Estimated by a model fitted to DFT

crystal & theory & remark & result \\
\hline
orthorhombic Ga(001) grown on cubic LiBr(100) & surrogate r2SCAN+rVV10 & this method failed a lab check: work of separation & work per unit area to separate the interface into two free surfaces 0.3 J m-2 \\
In(101) coating on Mo5Si3(101) (W5Si3 type) & surrogate r2SCAN+rVV10 & this method has passed no lab check, and failed one on pairs that react & reversible work per unit area to separate the interface into two free surfaces 2.3 J m-2 \\
orthorhombic RuB2(110) grown on cubic NdPdBi(110) & surrogate r2SCAN+rVV10 & this method failed a lab check: work of separation & work per unit area to separate the interface into two free surfaces 2.3 J m-2 \\
cubic Cu(100) grown on orthorhombic Ir2Si(100) & surrogate r2SCAN+rVV10 & - & work per unit area to separate the interface into two free surfaces 3.7 J m-2 \\
tetragonal Ti2N(210) grown on cubic CsAu(110) & surrogate r2SCAN+rVV10 & this method failed a lab check: work of separation & work per unit area to separate the interface into two free surfaces 1.4 J m-2 \\
cubic LaMg2(110) grown on orthorhombic FeSe2(101) & surrogate r2SCAN+rVV10 & this method failed a lab check: work of separation & work per unit area to separate the interface into two free surfaces 2.1 J m-2 \\
cubic NaBr(100) grown on monoclinic SrBi2O4(100) & surrogate r2SCAN+rVV10 & - & work per unit area to separate the interface into two free surfaces 0.3 J m-2 \\
hexagonal YCu5(0001) grown on rhombohedral CaCO3(0001) & surrogate r2SCAN+rVV10 & this method failed a lab check: work of separation & work per unit area to separate the interface into two free surfaces 1 J m-2 \\
Cu(111) coating on HfC(110) (rock salt type) & surrogate r2SCAN+rVV10 & this method has passed no lab check, and failed one on pairs that react & reversible work per unit area to separate the interface into two free surfaces 3.6 J m-2 \\
cubic ThGe(100) grown on tetragonal Hf2Ge(101) & surrogate r2SCAN+rVV10 & - & work per unit area to separate the interface into two free surfaces 2.3 J m-2 \\
tetragonal Pt2Si(101) grown on cubic BN(110) & surrogate r2SCAN+rVV10 & this method failed a lab check: work of separation & work per unit area to separate the interface into two free surfaces 1.4 J m-2 \\
cubic Nb3Ge(111) grown on cubic Nb3Au(111) & surrogate r2SCAN+rVV10 & - & work per unit area to separate the interface into two free surfaces 4.7 J m-2 \\
Pbam Y4C5(010) on P42/mnm RuO2(110) & surrogate r2SCAN+rVV10 & - & work per unit area to separate the interface into two free surfaces 4.3 J m-2 \\
I4/mcm CoSn2(101) on P-6m2 MoP(0001) & surrogate r2SCAN+rVV10 & - & work per unit area to separate the interface into two free surfaces 3.5 J m-2 \\
Fm-3m Co2MnSi(110) on R3m BaTiO3(11-20) & surrogate r2SCAN+rVV10 & this method failed a lab check: work of separation & work per unit area to separate the interface into two free surfaces 1.4 J m-2 \\
orthorhombic Y3Ge4(001) grown on cubic Pt(110) & surrogate r2SCAN+rVV10 & - & work per unit area to separate the interface into two free surfaces 4.7 J m-2 \\
cubic Cu(110) grown on rhombohedral CuInO2(01-12) & surrogate r2SCAN+rVV10 & this method failed a lab check: work of separation & work per unit area to separate the interface into two free surfaces 1.5 J m-2 \\
hexagonal NbAu2(10-10) grown on cubic Ta(110) & surrogate r2SCAN+rVV10 & - & work per unit area to separate the interface into two free surfaces 5 J m-2 \\
rhombohedral NiS(11-20) grown on hexagonal ZrB2(10-11) & surrogate r2SCAN+rVV10 & - & work per unit area to separate the interface into two free surfaces 2.5 J m-2 \\
orthorhombic Nb5B6(010) grown on tetragonal SnO2(110) & surrogate r2SCAN+rVV10 & this method failed a lab check: work of separation & work per unit area to separate the interface into two free surfaces 3.4 J m-2 \\
orthorhombic V2C(110) grown on rhombohedral RbTmO2(10-14) & surrogate r2SCAN+rVV10 & this method failed a lab check: work of separation & work per unit area to separate the interface into two free surfaces 2 J m-2 \\
Fd-3m TiW(100) [bcc (100)] on Pm-3m Ca3SnO(100) & surrogate r2SCAN+rVV10 & this method failed a lab check: work of separation & work per unit area to separate the interface into two free surfaces 1.2 J m-2 \\
Pnma BaH2(001) on R-3m KErS2(0001) & surrogate r2SCAN+rVV10 & - & work per unit area to separate the interface into two free surfaces 0.7 J m-2 \\
cubic HoTe(100) grown on rhombohedral CuCrO2(1-102) & surrogate r2SCAN+rVV10 & this method failed a lab check: work of separation & work per unit area to separate the interface into two free surfaces 1.3 J m-2 \\